At the ML-DFT (r2SCAN) level, Cr3V3Ag2 (R32) shows a universal anisotropy index A^U of 0.28.
At the ML-DFT (r2SCAN) level, orthorhombic Y<sub>4</sub>NbZn<sub>6</sub>Bi intermetallic (Pmm2) shows a ρλ figure of merit along the worst transport axis of 53 ×10⁻¹⁶ Ω m².